Neural-network predictions (not simulated directly):

With ML-DFT-r2SCAN, we obtain for La2O3 (C2/m) (at 300 K) a median lifetime of heat-carrying phonons of 4.8 ps.

Calculations on BaSr2Ca3Ag6P6 (Pmma) (at 300 K) with ML-DFT-r2SCAN yield a median lifetime of heat-carrying phonons of 6.9 ps.

Calculations on Mg8N4Se (F-43m) (at 300 K) with ML-DFT-r2SCAN yield a median lifetime of heat-carrying phonons of 6.3 ps.

With ML-DFT-r2SCAN, we obtain for Be2GaTaN4 (Pmn21) (at 300 K) a median lifetime of heat-carrying phonons of 40.2 ps.

Calculations on NiMn2Ti3(PS4)6 (R3) (at 300 K) with ML-r2SCAN+U yield a median lifetime of heat-carrying phonons of 12.1 ps.

With ML-DFT-r2SCAN, we obtain for BaCa2FeO4F (I4/mcm) (at 300 K) a median lifetime of heat-carrying phonons of 4.06 ps.

Calculations on Mg14SrCoO16 (Pm) (at 300 K) with ML-r2SCAN+U yield a median lifetime of heat-carrying phonons of 6.8 ps.

Calculations on Sr2HgMoO6 (P21/c) (at 300 K) with ML-DFT-r2SCAN yield a median lifetime of heat-carrying phonons of 3.68 ps.

Calculations on Sr6La3Sc2Ga3Sn3O24 (P321) (at 300 K) with ML-DFT-r2SCAN yield a median lifetime of heat-carrying phonons of 4.15 ps.

Calculations on Rb3Cr2Cl9 (P63/mmc) (at 300 K) with ML-r2SCAN+U+rVV10 yield a median lifetime of heat-carrying phonons of 4.9 ps.

Calculations on K3BiO4 (P-1) (at 300 K) with ML-DFT-r2SCAN yield a median lifetime of heat-carrying phonons of 5.8 ps.

With ML-DFT-r2SCAN, we obtain for Ca3Sc4O9 (R-3) (at 300 K) a median lifetime of heat-carrying phonons of 5.9 ps.